Estimates, from a fitted model

Columns: ML-estimated high-frequency permittivity; ML-estimated volume per atom [Å³]; ML-estimated band gap [electron volts]; ML-estimated T_m [K]
Ce₄H₉O₁₁ | 3.48, 10.32, 3.39, 1175
Mg₀.₆₇Mn₁.₃₃SiO₄ | 3.08, 10.95, 5.43, 1667
K2Pt3S4 | 6.2, 23.6, 1.85, 1163
As₂BaMg₂ | 7.8, 26.9, 1.55, 1770
Ca5Si2Sb6 | 11.7, 29.2, 0.64, 1357
Bi₆O₁₂Te | 5.6, 15.35, 2.74, 1213
Sr2Mn(BrO)2 | 3.65, 20.7, 3.65, 1379
ZrF₃.₁₃₃₁Br₀.₀₉₆₉ (P6₃/mcm, hexagonal) | 3.68, 16.14, 1.93, 1084
HfBa₂CsF₉ | 2.21, 17.63, 8.90, 1197
Rb₆Si₂AgF₁₅ | 1.86, 17.30, 5.13, 835
BaO₀.₇₅S₀.₂₅ (Fm3̄m, cubic) | 4.07, 24.2, 3.52, 2027
Se₀.₈S₀.₂ | 7.7, 26.7, 1.96, 470
Ca₆KAs₂BrCl₆ | 3.79, 28.1, 2.83, 1295
Br₃N | 4.66, 29.6, 2.75, 249
ZnH4P2 | 4.29, 14.72, 3.44, 498
Pb1.83Mg0.22Nb1.78O6.39 | 5.7, 13.99, 3.49, 1424
FeP₃ (Im3̄, cubic) | 18.9, 13.97, 0.33, 1480
MgKCl₃ | 2.66, 24.2, 7.95, 831
CeMn4As12 | 19.9, 18.63, 0.22, 1291
Sb₂SO₆ | 3.71, 14.81, 4.43, 739
MgBeGe₂As₄ | 10.2, 21.9, 1.47, 1148
YGeO₃ | 3.62, 13.94, 4.89, 1983
SiCr₁₂O₂₀ | 5.4, 9.65, 3.17, 2224
SrErGaO4 | 3.68, 13.36, 5.05, 1963
Ca₃.₅Dy₀.₅Bi₃ | 12.2, 31.6, 0.34, 1609
Sn₂Ag₅InBa₂S₁₀ | 5.9, 24.5, 1.88, 1195
GePNCl₆ | 3.05, 27.3, 3.95, 330
Yb2FeSe4 | 7.9, 25.0, 1.18, 1515
AlTlS₂ | 6.0, 24.1, 2.74, 1148
EuZn₂Sb₀.₅As₁.₅ | 13.1, 23.3, 0.81, 1400
B₃BiSe₆ | 7.4, 23.0, 1.65, 825
BaTi4Cu3O12 | 6.2, 10.62, 1.77, 1755